Machine-learning estimates, not calculations

SiC in P63mc, interstitial Mn with charge +1, 4H
functional: ML-estimated r2SCAN
hopping barrier for long-range diffusion: 3.26 eV

CdTe in F-43m, vacancy-mediated Nb diffusion, zinc-blende, on Cd's site, paired with a vacancy of Cd, charge 0
functional: ML-HSE06
migration energy: 1.47 eV